# Surrogate-model predictions

| Crystal | Symmetry | System | Method | Remark | Ionization potential [eV] |
|---|---|---|---|---|---|
| monoclinic strontium scandium gallium oxide (Sr2Sc21Ga3O38) | Cc, monoclinic | (010) slab | ML-r2SCAN+rVV10 | - | 5.80 |
| trigonal MgSi4C4O | P3m1, trigonal | (01-13) slab | ML-r2SCAN+rVV10 | - | 4.82 |
| tetragonal zirconium oxide (ZrO2) | I4/mmm, tetragonal | (001) slab | ML-r2SCAN+U+rVV10 | - | 7.79 |
| hexagonal K5As2P3S20 | P63/mcm, hexagonal | (10-12) slab | ML-r2SCAN+rVV10 | - | 5.12 |
| rhombohedral rubidium yttrium gallium chloride (Rb2YGaCl6) | R-3, rhombohedral | (0001) slab | ML-r2SCAN+rVV10 | - | 5.70 |
| Cs3Hg2F7 | I4/mmm | (107) surface | ML-r2SCAN+rVV10 | - | 5.71 |
| BiGa2O3F3 | Pnma | (110) surface | ML-r2SCAN+rVV10 | - | 7.37 |
| triclinic Y2In2Ga3BiO13 | P-1, triclinic | (11-1) slab | ML-r2SCAN | - | 6.55 |
| orthorhombic K2Mg3SiP4 | C222, orthorhombic | (010) slab | ML-r2SCAN | - | 2.37 |
| monoclinic InGa2BO6 | C2/m, monoclinic | (100) slab | ML-r2SCAN | - | 7.16 |
| monoclinic WSO6 | Pc, monoclinic | (010) slab | ML-r2SCAN | - | 8.99 |
| SrLaBO4 | Cmcm | (010) surface | ML-r2SCAN | - | 4.69 |
| monoclinic YMnGeO5 | C2/c, monoclinic | (100) slab | ML-r2SCAN | - | 5.96 |
| monoclinic cesium terbium sulfide (CsTb5S8) | C2/m, monoclinic | (100) slab | ML-r2SCAN+rVV10 | 4f levels left out | 4.51 |
| rhombohedral Mg4TeSe3 | R3m, rhombohedral | (11-20) slab | ML-r2SCAN | - | 5.86 |
| orthorhombic silver magnesium gallium telluride (AgMg2GaTe4) | Pmn21, orthorhombic | (010) slab | ML-r2SCAN+rVV10 | - | 5.68 |
| orthorhombic CuH3IO6·H2O | P212121, orthorhombic | (201) slab | ML-r2SCAN+rVV10 | - | 6.62 |
| tetragonal BaCa2AlO4F | I4/mcm, tetragonal | (101) slab | ML-r2SCAN | - | 5.32 |
| monoclinic Fr2Rb2ZnXeF10 | P21/c, monoclinic | (011) slab | ML-r2SCAN | - | 5.64 |
| orthorhombic LiSrBS3 | Pnma, orthorhombic | (112) slab | ML-r2SCAN+rVV10 | - | 5.39 |
| rhombohedral ScF3 | R-3c, rhombohedral | (11-20) slab | ML-r2SCAN+rVV10 | - | 10.10 |
| Sr3Zn3TiSn5O18 | P21/m | (011) surface | ML-r2SCAN | - | 5.83 |
| monoclinic Hf2Pd2InBi intermetallic | Cm, monoclinic | (010) slab | ML-r2SCAN | - | 4.16 |
| Al3AsP2 | Cmc21 | (110) surface | ML-r2SCAN | - | 5.94 |